ML estimates for materials that may not exist (not simulated directly)

Ga₂Sn₂O₅ in C2/m was studied in ML-r²SCAN+rVV10, where its shear modulus equals 28.6 GPa. Within ML-r²SCAN with HSE06's shift, amorphous (BaO)₀.₉₃(Ga₂O₃)₀.₀₇ (remark: a learned potential made the glass; this method failed a lab check) is found to have an estimated Tauc gap of 3.63 eV. BaMnO₂ in R3̄m was studied in ML-r²SCAN+rVV10, where its formation energy equals -2.30 eV/atom. amorphous Si₀.₆₅Al₀.₂₁Zr₀.₁₄O₀.₃₁₅N₁.₀₅₄ was studied in ML-r²SCAN+rVV10 (remark: a learned potential made the glass), where its density equals 3.43 g/cm³. The (112) face of La₅Cu₂Bi₃Sb₂ in P4/mmm was studied in an ML model of the study of adsorption in HSE06 (starting from r²SCAN's structures), where its adsorption energy of CH3 by HSE06 equals 0.23 eV. oxygen in nickel at 750 K was studied in ML-r2SCAN, where its free energy of segregation to grain boundaries equals -1.29 eV. Within ML-r²SCAN+rVV10 with HSE06 band edges, the P4/mmm MnPt(001)/F4̄3m ZnTe(110) contact (remark: this method failed a lab check) is found to have an electron barrier of 0.98 eV. 1L-WS₂ contacted by In(001) was studied in ML-r²SCAN+rVV10 with HSE06 band edges (remark: this method failed a lab check), where its electron barrier equals 0.48 eV. Within ML-r²SCAN+rVV10 with HSE06 band edges, R3̄c InF₃(101̄4) covered by Ia3̄ AgSbF₆(100) is found to have a valence offset (film less substrate) of 2.79 eV. KTaS₄ in P3₁ (at 300 K) was studied in ML-r2SCAN, where its isotopically pure lattice thermal conductivity equals 0.79 W/(m K). amorphous (ZnO)₀.₅₇₈(SiO₂)₀.₃₁₁(Y₂O₃)₀.₁₁₁ was studied in ML-r²SCAN+rVV10 (remark: a learned potential made the glass), where its Young's modulus equals 90 GPa. Within ML-r²SCAN with hybrid band edges, amorphous Ti0.7Zr0.3O2 on monolayer WSe2 (remark: a learned potential made the glass; this method failed a lab check) is found to have an electron barrier of -0.08 eV.